Formula; Space group; Case; Method; Remark; Result
O28Si8TaY7; P1, no. 1; -; ML-DFT-HSE06; -; estimated bandgap 2.14 eV
FGeO2Sc; P4mm, no. 99; -; ML-DFT-r2SCAN; -; electron effective mass 0.68 m0
CuO6RuV8; C2/c, no. 15; -; ML-DFT-r2SCAN; -; G-modulus 99 GPa
germanium-arsenic glass (78 at.% Ge and 22 at.% As); -; -; ML-r2SCAN with HSE06's shift; "a learned potential made the glass; this method failed a lab check"; estimated optical gap E_opt from Tauc extrapolation 0.47 eV
crystalline Ir3Ru on amorphous HfO2 with 4.5 O/nm² between them; -; -; ML-DFT-r2SCAN; a learned potential made the glass; rigid work of separation 1.75 J/m^2
cobalt-iron-boron glass (57 at.% Co, 10 at.% Fe and 33 at.% B); -; -; ML-DFT-r2SCAN; "a learned potential made the glass; the modulus is about 15% above a fully relaxed glass's"; modulus of elasticity in tension 211 GPa
B2Ru5Ta2V; P4/mbm, no. 127; -; ML-DFT-r2SCAN; -; free-carrier plasma frequency 2.82 eV
Ga3N5SnZn; P21, no. 4; N vacancy; ML-DFT-HSE06; further charges may be stable; charge-state transition level (-1/0) referenced to the VBM 2.46 eV
VB2/SiGe(100); -; -; ML-DFT-r2SCAN; -; energy per unit interface area 1.77 J/m^2
B16Co15Sb; C2, no. 5; -; ML-DFT-r2SCAN; -; estimated bandgap 0.00 eV
As2CaCd5Cl6; P-3m1, no. 164; -; ML-r2SCAN+rVV10; -; estimated bandgap 2.26 eV
Re in Cu at 450 K; -; -; ML-DFT-r2SCAN; -; GB segregation free energy -0.27 eV
Al9Ga3Ir6Nd4Ni2; P3m1, no. 156; interchange of one Ga atom and one Ni atom, charge: 0; ML-DFT-r2SCAN; -; swap energy ΔE_swap for two nearby atoms 0.52 eV
O21Rb6Se2Te4; R3, no. 146; -; ML-DFT-HSE06; -; estimated bandgap 3.18 eV
K3O3SV; P21/m, no. 11; -; ML-DFT-r2SCAN; -; optical dielectric constant 2.89
B31.8Si3.6Ba3.6Sr1.2O59.8 glass; -; -; ML-r2SCAN+rVV10; a learned potential made the glass; E_form -2.70 eV/atom
amorphous Hf33Ga24Ta22La21 oxide; -; -; ML-r2SCAN+rVV10; a learned potential made the glass; modulus of elasticity in tension 108 GPa
Li5N2Ni; P-3m1, no. 164; -; ML-DFT-r2SCAN; -; G-modulus 35.4 GPa
AgAs2O8Sr2 (20-1); C2/m, no. 12; from the bulk band edges; ML-DFT-r2SCAN; -; VBM depth below vacuum 5.31 eV
amorphous Nb0.9Bi0.1O1.75N0.44 in contact with 3C-SiC; -; -; ML-r2SCAN with hybrid band edges; "a learned potential made the glass; this method failed a lab check"; electron barrier height 0.38 eV
O8Sc4Sn; C2/m, no. 12; neutral O vacancy, O-rich; ML-DFT-HSE06; -; formation enthalpy 4.57 eV
Ag2Ir10La20Sn; I4/m, no. 87; -; ML-DFT-r2SCAN; -; enthalpy of formation -0.67 eV/atom
Ni2ScTi; Pmma, no. 51; -; ML-r2SCAN+rVV10; -; enthalpy of formation -0.43 eV/atom
La3Sc; R-3m; -; ML-DFT-r2SCAN; -; bulk modulus 27.8 GPa
AuNa5O4; C2/m, no. 12; at 300 K; ML-DFT-r2SCAN; -; lattice thermal conductivity without isotope scattering 5.7 W/(m K)
Al0.1875Ga0.8125As0.875P0.125/GaAs heterostructure on GaAs(110); -; -; ML-HSE06 + SOC; this method failed a lab check; conduction band offset ΔEc (positive if lower in Al0.1875Ga0.8125As0.875P0.125) -0.17 eV
BiC2CsO6; P-1, no. 2; Ba at the Cs position, in the growth that favours it most; ML-r2SCAN with HSE06 band edges; further charges may be stable; formation energy ΔEf with the Fermi level at the center of the bandgap 0.29 eV
CrRb2S3 (401); C2/m, no. 12; from the bulk band edges; ML-DFT-r2SCAN; -; VBM depth below vacuum 4.07 eV
Ta2B/InAlAs2(001); -; -; ML-r2SCAN with HSE06 band edges; this method failed a lab check; Schottky barrier height for electrons 0.58 eV
SiO2/HfO2 (amorphous, oxide dipole layer with Tl/Ac = 75/25); -; -; ML-DFT-r2SCAN; "a learned potential made the glass; this method failed a lab check; the HfO2 is largely crystalline"; ΔVT -1.062 V
TaVNiPdRh; Cmm2; -; ML-DFT-r2SCAN; -; enthalpy of formation -0.37 eV/atom
Sm3HfN4; P21/c; (11-2) surface; ML-RPBE; -; E_ads(N) from RPBE 0.52 eV